Read every value below as a machine-learned estimate of what the stated method would give, not as a calculation or measurement. Some random noise has been added.

Note that the estimated DFT-HSE06 pair binding energy for neutral defects (positive = bound) for a pair made of Zr at an interstitial site and Nb at an interstitial site in h-BN is 2.1 eV.
In this work, the pairing energy (neutral defects, positive means attraction) for an oxygen–hafnium divacancy (V_O–V_Hf) in hafnon (HfSiO4) at the estimated DFT-HSE06 level is about 7.25 eV.
With estimated DFT-HSE06, the defect binding energy (pair and separate parts all uncharged, positive means bound) for the Se monovacancy paired with Cl substituting for Se at nearest-neighbour distance in 1L MoSe$_2$ is about 1.02 eV.
When the Hf_i-V_Al associate in B3 AlAs is treated with estimated DFT-HSE06, the E_bind for neutral defects (positive = bound) is about 5.1 eV.
Estimated DFT-HSE06 predicts the binding energy (positive if they attract) (between neutral defects) for a Cl_i-Si_S pair in cubic SZn to be 2.9 eV.
Based on estimated DFT-HSE06, the binding energy of the complex (neutral pair from neutral constituents, energy cost of separating the pair) for a hafnium–ruthenium defect pair (Hf_i–Ru_i) in GaP is estimated at 1.50 eV.
